Estimates from a network trained on simulations for real and hypothetical materials (not calculations)

- monoclinic Rh2Ga3LuO9 [P21]: ML-r2SCAN+U effective mass of electrons 1.9 mₑ
- Sr2RhAsO6 [P42/mnm]: ML-r2SCAN effective mass of electrons 0.5 mₑ
- Sr2MnV2O8(OH) [P21/m]: ML-r2SCAN+U effective mass of electrons 5 mₑ
- monoclinic C6H12ThN8O2 [C2/c]: ML-r2SCAN+rVV10 effective mass of electrons 15 mₑ
- monoclinic Cd2F5 [C2/c]: ML-r2SCAN effective mass of electrons 5 mₑ
- CdHCl3 [I213]: ML-r2SCAN+rVV10 effective mass of electrons 0.4 mₑ
- monoclinic InZnScSiP4 [Pc]: ML-r2SCAN+rVV10 effective mass of electrons 0.9 mₑ
- tetragonal RuTlUNdCl8O2 [P4/nmm]: ML-r2SCAN+rVV10 effective mass of electrons 21 mₑ
- triclinic C15H13Br3N2O3 [P-1]: ML-r2SCAN+rVV10 effective mass of electrons 8 mₑ
- MgGa2GeN4 [Cmc21]: ML-r2SCAN+rVV10 effective mass of electrons 0.22 mₑ
- monoclinic TiHg3CsSe4 [C2/m]: ML-r2SCAN+rVV10 effective mass of electrons 0.7 mₑ
- monoclinic C2H8FAs4O4P [Cc]: ML-r2SCAN+rVV10 effective mass of electrons 1.7 mₑ